# Surrogate-model predictions (not calculations)

ML-r2SCAN with HSE06's shift gives amorphous Mo46Hf34Y13Si7 oxide (remark: a learned potential made the glass; this method failed a lab check) an estimated Tauc optical gap of 4.10 eV. ML-r2SCAN with HSE06 band edges gives InGaP$_2$ (110) covered by Mo$_3$Ge (remark: this method failed a lab check) an n-SBH of 0.78 eV. ML-r²SCAN gives KRu$_2$(PO$_4$)$_3$ [R$\bar{3}$c, #167] a bulk modulus B$_0$ of 114 GPa. ML-r2SCAN+rVV10 predicts that GeS [R3m] has an average linear thermal expansion coefficient at 300 K of 12.4 ppm/K. ML-r2SCAN+rVV10 predicts that bilayer PtSe (remark: this method failed a lab check) has a work of separation W$_{sep}$ of 0.582 J/m². ML-r2SCAN with HSE06's shift predicts that a-Ta$_{0.69}$Si$_{0.22}$B$_{0.09}$O$_x$ (remark: a learned potential made the glass; this method failed a lab check) has an estimated Tauc optical gap of 4.86 eV. ML-r²SCAN gives Sr$_6$La$_2$Ga$_6$Ni$_4$Ge$_{13}$ [Cmcm, #63] an estimated E$_g$ of 0.00 eV. ML-r2SCAN+rVV10 predicts that cubic TiIr$_3$ (100)/cubic InP (100) (remark: this method failed a lab check) has a W$_{sep}$ of 3.90 J/m². ML-r²SCAN predicts that a-Si$_{0.46}$Sr$_{0.29}$Mg$_{0.25}$O$_x$ (remark: a learned potential made the glass) has a ΔE$_{form}$ of -3.08 eV atom⁻¹. ML-r²SCAN predicts that β-Ga$_2$O$_3$ (100) covered by TaN has an interfacial energy γ of -2.53 J/m². ML-r²SCAN predicts that SrP$_2$O$_6$ [P2$_1$2$_1$2$_1$, #19] has an electron effective mass of 0.51 mₑ. ML-r²SCAN predicts that the (11$\bar{1}$) facet of Fe$_8$Ni$_2$Cu [C2/m, #12] has a surface energy σ of 2.39 J/m². ML-r2SCAN+rVV10 predicts that Cs12Sc2Br13Cl3 [P2/m] (remark: without LO-TO splitting) has a highest-frequency Γ mode without LO–TO splitting of 239 cm^-1. ML-r²SCAN gives ZrPd$_2$Al$_5$ [I4/mmm, #139] a ħω_p of 4.26 eV. ML-HSE gives Zn$_8$CdGa$_{12}$AgBi$_8$ [C2/m, #12] an estimated E$_g$ of 0.00 eV. ML-r2SCAN+rVV10 with HSE06 band edges gives P63/mmc Dy(10-10) on F-43m BN(100) (remark: this method failed a lab check; 4f levels left out) an n-SBH of 2.86 eV.